{"compound": "HfO₄Ti", "space_group": "I4̄m2, no. 119", "method": "ML-GW (G0W0@r2SCAN)", "predicted band gap [eV]": 4.06}